Machine-learning estimates for known or invented materials (not calculations)

[ML-r²SCAN+rVV10] Pmna PdP2O6(010) covered by Fm-3m CaF2(110) (remark: this method failed a lab check): work of separation = 0.30 J/m²
[ML-hybrid DFT (HSE06)] Mg2Cu2TeSeF2 [P4mm]: electronic permittivity = 5.63
[ML-DFT (r2SCAN)] NaGaI4 [I-4], (112) surface: surface energy = 0.11 J/m2
[ML-r²SCAN+D4] LaB [R-3m]: predicted band gap = 0.00 eV
[ML-r²SCAN with HSE06 band edges] Be2SnSiAs4 [P-1], Li_Be defect, in the growth that favours it most (remark: further charges may be stable): formation energy with Fermi level in mid gap = 0.52 eV
[ML-hybrid DFT (HSE06)] Ti5Mn8Al3SnTe2 [R3]: predicted band gap = 0.00 eV
[ML-DFT (r2SCAN)] Nb2Se/AlN(0001): interface energy = 1.82 J/m²
[ML-r²SCAN+rVV10] Se2S [P2/c] (remark: without LO-TO splitting): top optical phonon = 374 cm-1